Estimates for ideal, clean interfaces

When rock-salt NbN(100)/tetragonal Mo₂N(101) is calculated with ML-r²SCAN+rVV10, the W_sep is 3.69 J/m2.
We ran ML-r²SCAN+rVV10 on I4/mcm TiSb2(110) on R-3m MoB2(10-11) and found that its W_sep is 3.04 J/m2.
We ran ML-r²SCAN+rVV10 on tetragonal MoSi₂(001)/orthorhombic ZrPtGe(001) and found that its W_sep is 3.34 J/m2.
When B2 ThTe(111)/hexagonal NbSe₂(0001) is calculated with ML-r²SCAN+rVV10, the W_sep is 2.25 J/m2.
We ran ML-r²SCAN+rVV10 on tetragonal Si₃Ge(110) [diamond structure (100)]/orthorhombic Bi₂SiO₅(100) and found that its W_sep is 3.42 J/m2.
We ran ML-r²SCAN+rVV10 on tetragonal Hf₃Si₂(100)/hexagonal Pd₂Ge(101̄0) and found that its W_sep is 4.38 J/m2.
We ran ML-r²SCAN+rVV10 on P63mc GaN(0001)B on Fd-3m Ge(111) and found that its W_sep is 1.69 J/m2.
We ran ML-r²SCAN+rVV10 on tetragonal TiAlN₂(001) [rock salt (100)]/cubic InP(110) (remark: this method failed a lab check: work of separation) and found that its W_sep is 1.29 J/m2.
When cubic SiC₂N₄(110)/cubic CdF₂(111) is calculated with ML-r²SCAN+rVV10, the W_sep is 0.24 J/m2.
When CuAu-I-type MnPt(001)/tetragonal AgInS₂(101) is calculated with ML-r²SCAN+rVV10 (remark: this method failed a lab check: work of separation), the W_sep is 2.18 J/m2.
We ran ML-r²SCAN+rVV10 on P63/mmc Os(0001) on Cmcm Sr3Sn2O7(100) (remark: this method failed a lab check: work of separation) and found that its W_sep is 0.9 J/m2.
When Cmcm HfSi2(010) on Fm-3m TbAs(100) is calculated with ML-r²SCAN+rVV10, the W_sep is 1.94 J/m2.
When orthorhombic PtGeSe(100)/tetragonal AgGaS₂(101) is calculated with ML-r²SCAN+rVV10, the W_sep is 0.93 J/m2.
When rhombohedral Y₂C(101̄4)/α-BaCu₂Se₂(001) is calculated with ML-r²SCAN+rVV10 (remark: this method failed a lab check: work of separation), the W_sep is 2.47 J/m2.
We ran ML-r²SCAN+rVV10 on P41212 Ti5Si4(001) on F-43m ScAuSn(100) (remark: this method failed a lab check: work of separation) and found that its W_sep is 2.79 J/m2.
We ran ML-r²SCAN+rVV10 on CsCl-type VTc(111)/cubic Nb₃Ge(111) and found that its W_sep is 5.77 J/m2.